Rough figures, taken from calculations and perturbed at random.

Approximate r2SCAN predicts the partition energy (inside Al0.5Ga0.5As less inside GaAs) for substitutional C on the As site at the Al0.5Ga0.5As/GaAs(001) interface (1.56×10¹⁴ per cm²) to be -0.14 eV.
The partition energy (inside GaAs less inside Ge) obtained with approximate r2SCAN for the GaAs/Ge(001) heterojunction with F incorporated interstitially at the interface (1.55×10¹⁴ per cm²) is about -0.3 eV.
Next is Cd substituting for Al or Ga at the Al0.5Ga0.5As/GaAs(001) interface (1.56×10¹⁴ per cm²), where approximate r2SCAN puts the partition energy (inside Al0.5Ga0.5As less inside GaAs) at about -0.02 eV.
The entry for F as an interstitial at the interface of In0.5Ga0.5P on GaAs(001) (1.56×10¹⁴ per cm²) records the approximate r2SCAN partition energy (inside In0.5Ga0.5P less inside GaAs) as about 0.1 eV.
Result for Sb in place of As at the interface of In0.25Ga0.75As on GaAs(001) (1.56×10¹⁴ per cm²), approximate HSE06 level, partition energy (inside In0.25Ga0.75As less inside GaAs): about 0.04 eV.
Going by approximate HSE06, the partition energy (inside In0.5Al0.5As less inside In0.5Ga0.5As) for Sb in place of As at the interface of In0.5Al0.5As on In0.5Ga0.5As(001) (1.44×10¹⁴ per cm²) should be 0.10 eV.
For a system consisting of B substituting for Al or Ga at the Al0.25Ga0.75As/GaAs(001) interface (1.56×10¹⁴ per cm²), the approximate HSE06 partition energy (inside Al0.25Ga0.75As less inside GaAs) is about 0.05 eV.
With the approximate r2SCAN functional, the partition energy (inside AlN less inside GaN) for substitutional Te on the N site at the AlN/GaN(0001) interface (2.85×10¹⁴ per cm²) works out to about 1.41 eV.
For a system consisting of Si in place of Al or Ga at the interface of AlAs on GaAs(001) (1.56×10¹⁴ per cm²), the approximate r2SCAN partition energy (inside AlAs less inside GaAs) is -0.06 eV.
Going by approximate HSE06, the partition energy (inside Ge less inside Si) for the Ge/Si(001) heterojunction with S on an interfacial Ge or Si site (1.69×10¹⁴ per cm²) should be 0.0 eV.
We report the approximate HSE06 partition energy (inside AlN less inside GaN) for B substituting for Al or Ga at the AlN/GaN(0001) interface (2.85×10¹⁴ per cm²) as about 0.1 eV.
The table lists the approximate r2SCAN partition energy (inside Si0.5Ge0.5 less inside Si) for Si0.5Ge0.5 on (001) Si with B substitution for either Ge or Si at the interface (1.69×10¹⁴ per cm²) (remark: the alloy is an ordered stand-in) as about -0.3 eV.
The partition energy (inside Si less inside Si0.75Ge0.25) that approximate r2SCAN assigns to the Br interstitial at the interface between the Si layer and the underlying Si0.75Ge0.25(001) (1.66×10¹⁴ per cm²) (remark: the alloy is an ordered stand-in) is about 0.00 eV.
Our approximate r2SCAN estimate of the partition energy (inside AlAs less inside GaAs) for the copper interstitial at the interface between AlAs and the GaAs(001) substrate (1.56×10¹⁴ per cm²) is about -0.26 eV.
For a system consisting of Al_Ge or Al_Si at the Ge/Si0.25Ge0.75(001) heterointerface (1.59×10¹⁴ per cm²) (remark: the alloy is an ordered stand-in), the approximate r2SCAN partition energy (inside Ge less inside Si0.25Ge0.75) is about -0.1 eV.
In the case of Fe substituting for Al or Ga at the AlAs/GaAs(001) interface (1.56×10¹⁴ per cm²), the partition energy (inside AlAs less inside GaAs) from approximate HSE06 is about 0.07 eV.
Estimated partition energy (inside Si0.5Ge0.5 less inside Ge) for In in place of Ge or Si at the interface of Si0.5Ge0.5 on Ge(001) (1.55×10¹⁴ per cm²) (remark: the alloy is an ordered stand-in) (approximate HSE06): 0.24 eV.
For Be substituting for Al or Ga at the Al0.5Ga0.5As/GaAs(001) interface (1.56×10¹⁴ per cm²), the approximate r2SCAN partition energy (inside Al0.5Ga0.5As less inside GaAs) is 0.2 eV.
